Q: What does ML-r2SCAN give for orthorhombic Dy$_{16}$SnGe$_7$Se$_{40}$ (F222, #22)?
A: The static dielectric constant is 17.8.

Q: What does ML-r2SCAN give for triclinic Cd$_8$Cu$_7$Pd$_{14}$S$_4$ (P1, #1)?
A: The formation energy is -0.32 eV/atom.

Task: estimate the ML-r2SCAN result for CuAlO3 (Cmcm).
Answer: estimated band gap 0.44 eV

Q: What does ML-HSE06 give for monoclinic PbY$_2$Si$_2$S$_8$(010) (Cc, #9) (from the bulk band edges)?
A: The ionization energy is 7.01 eV.

Q: What does ML-r²SCAN+rVV10 with HSE06 band edges give for the zirconium nitride (100)/ML gallium telluride contact (remark: this method failed a lab check)?
A: The electron barrier is 0.30 eV.

Task: estimate the ML-r2SCAN result for tetragonal Ti$_4$Nb$_2$C (I4/m, #87).
Answer: estimated band gap 0.00 eV

Q: What does ML-r2SCAN give for Cu$_3$Lu/a-HfO$_2$ (remark: a learned potential made the glass)?
A: The unrelaxed work of separation is 2.77 J/m².

Q: What does ML-r²SCAN+rVV10 give for the TcCu$_2$Te$_4$ homobilayer (remark: this method failed a lab check)?
A: The work of separation is 0.370 J/m².

Task: estimate the ML model of the study of a defect (r²SCAN, against HSE06's band edges) result for Zr on La's site in Li3La4CuO4Te4 (P-42m) (remark: further charges may be stable).
Answer: defect's formation energy in mid-gap, under the growth that favours it 1.38 eV

Task: estimate the ML-r²SCAN+rVV10 result for the rhodium(111)/ML tin monoxide contact.
Answer: unrelaxed work of separation 2.33 J/m²

Task: estimate the ML-r²SCAN+rVV10 with HSE06 band edges result for P42/mnm RuO2(100) on Pnma Sb2S3(100) (remark: this method failed a lab check).
Answer: electron barrier 1.01 eV

Task: estimate the ML-r²SCAN+rVV10 with HSE06 band edges result for the point defect S$_{\mathrm{Te}}$ in orthorhombic BaAl$_4$Te$_7$ (Pmn2$_1$, #31) (in the growth that favours it most) (remark: further charges may be stable).
Answer: formation energy with Fermi level in mid gap 0.17 eV